Estimates, from a fitted model

Each compound, then its ML-estimated refractive index
K6FeH3F12, 1.35
CaBr2O6, 1.70
Sm2GeB2Te8 [Pbcn, no. 60], 3.48
Sb7I11O5, 2.74
HoPH5CS7, 2.02
Mg7C3O12F2, 1.58
Tl2Zn2(SO4)3 [P213, no. 198], 1.72
AgCr(SiO3)2, 1.91
HgSb2H2F14, 1.42
Co0.1205Fe2.2895Al0.36O4, 2.46
ErCs3O3, 1.84
K1.8Na0.2PtCl6 [Fm-3m, no. 225], 1.81
CsNaO, 1.86
K2SeH8O4, 1.59
Zn2AlPN4, 2.15
Sm3GaS6, 2.58
NaBe2FeO3F2, 1.69
N2H12NiBr4O2, 1.72
B4F2O6Sn, 1.64
TbTiO3Cl, 2.02
Cu5As2O10, 2.02
Na2SrS2O8, 1.55
Rb2Zn2(SO4)3, 1.57
La2Mg11Ni2O16, 1.91
Ba4NaNb3O12, 2.14
Rb2Hg3C8N8O8, 1.70
Cs2Mn2(SeO4)3, 1.69
NaCs3O2 [Ibam], 1.93
Na7N2I, 2.12
Cu0.8Cd0.2Cl, 1.96
NaFeH2NO5, 1.71
As2Be3, 3.22